Predictions of a model fitted to DFT (not first-principles results).

crystal; symmetry; method; rms Fermi velocity [×10⁵ m/s]
CuPtTe2; P-3m1; ML-r2SCAN meta-GGA; 7.8